ML-r²SCAN gives orthorhombic Ba3ZnGa3 [Cmcm] a density of states at the Fermi energy of 0.569 per eV per atom.